At the ML-r2SCAN+rVV10 level, amorphous Ba68Mg13La10K9 oxide (remark: a learned potential made the glass) shows a mass density of 5.25 g/cm³.
At the ML-r2SCAN level, Cu5IrNa (P4/mmm) shows an estimated energy gap of 0.00 eV.
According to ML-r2SCAN+rVV10, cubic NaCl (100)/tetragonal AgInS2 (103), coincidence cell 3 (remark: this method failed a lab check) has a W_sep of 0.26 J m⁻².
According to ML-r2SCAN, a neutral P monovacancy in OsSi2P4 (P21) (P-rich growth conditions) has a formation energy of 3.39 eV.